{"formula": "ZnSb", "sg": "P-6m2", "xc": "ML-r2SCAN", "imaginary relative permittivity (2nk) at 633 nm": 21.4}
{"formula": "SrAl2Sb2", "sg": "R-3m", "xc": "ML-r2SCAN+rVV10", "imaginary relative permittivity (2nk) at 633 nm": 6.2}
{"formula": "SrMg2Zn2", "sg": "R32", "xc": "ML-r2SCAN", "imaginary relative permittivity (2nk) at 633 nm": 12.4}
{"formula": "ScPd2Ga5", "sg": "Immm", "xc": "ML-r2SCAN", "imaginary relative permittivity (2nk) at 633 nm": 30.1}
{"formula": "MnFe2Te", "sg": "P4/mmm", "xc": "ML-r2SCAN", "imaginary relative permittivity (2nk) at 633 nm": 22.8}
{"formula": "Zr2FeSc", "sg": "P4/mmm", "xc": "ML-r2SCAN", "imaginary relative permittivity (2nk) at 633 nm": 20.2}
{"formula": "BiMgSe2", "sg": "Amm2", "xc": "ML-r2SCAN", "imaginary relative permittivity (2nk) at 633 nm": 5.8}
{"formula": "Ni2PdSb", "sg": "F-43m", "xc": "ML-r2SCAN", "imaginary relative permittivity (2nk) at 633 nm": 11.3}
{"formula": "WFe2Ni2", "sg": "C2/m", "xc": "ML-r2SCAN", "imaginary relative permittivity (2nk) at 633 nm": 31.1}
{"formula": "ordered Ba0.75Sr0.25Ge3", "sg": "P4/nmm", "xc": "ML-r2SCAN", "imaginary relative permittivity (2nk) at 633 nm": 15.4}
{"formula": "CuHf3N2", "sg": "P63/mmc", "xc": "ML-r2SCAN", "imaginary relative permittivity (2nk) at 633 nm": 19.7}
{"formula": "MgSc16In3Pd4Ru6Rh2", "sg": "C2/m", "xc": "ML-r2SCAN", "imaginary relative permittivity (2nk) at 633 nm": 14.3}
{"formula": "Mn4InAl", "sg": "Amm2", "xc": "ML-r2SCAN", "imaginary relative permittivity (2nk) at 633 nm": 18.8}
{"formula": "CaMgSr6", "sg": "P-6m2", "xc": "ML-r2SCAN", "imaginary relative permittivity (2nk) at 633 nm": 5.0}
{"formula": "YTaPd6", "sg": "P63/mmc", "xc": "ML-r2SCAN", "imaginary relative permittivity (2nk) at 633 nm": 32.6}
{"formula": "VRh2Ir8", "sg": "C2/m", "xc": "ML-r2SCAN", "imaginary relative permittivity (2nk) at 633 nm": 41.9}